Approximate values from a learned model for materials that may not exist

ML-r²SCAN run on Mg4In5Fe2Ni4 (C2/m) finished: Debye temperature = 319 K
ML-r2SCAN+U run on CrMgAs2O7 (P-1) finished: energy difference from the first conduction band to the next with the same spin = 1.11 eV
ML-r2SCAN+rVV10 run on Cd (0001)/rutile-structured ZnF2 (110) interface (remark: this method failed a lab check) finished: work of adhesion (capped at twice the metal surface energy) = 0.493 J/m2
ML-r2SCAN+U and HSE06 run on TiHfP2O8 (Pc) finished: largest squared electromechanical coupling coefficient for thickness vibration = 0.69 %
ML-r2SCAN+rVV10 run on Ag2MnGeO4 (Pmn21), at 300 K finished: median free path of the heat carriers = 3.7 nm
ML-r²SCAN run on SrGe2O5 (P-1), at 300 K finished: percent of lattice heat conduction due to interband phonon tunneling = 8.2
ML-r²SCAN run on CoInY (Cmcm) finished: magnon bandwidth = 647 meV
ML-r²SCAN run on SrB4O6F2 (P-1) finished: universal anisotropic index = 10.9
ML-r²SCAN run on TiV2Ni9 (P4/mmm) finished: unscreened Drude plasma energy = 2.64 eV
ML-r²SCAN run on AlRhFe4 (P3m1) finished: maximum local magnetic moment = 2.92 μB
ML-r²SCAN run on Cu3Sr2Ba2 (C2/m) finished: elastic tensor component C11 = 29 GPa
ML-r²SCAN run on Pt3Pd6NiCoZn8 (P-62m) finished: spectral reflectance R(λ) at 633 nm = 62.9 %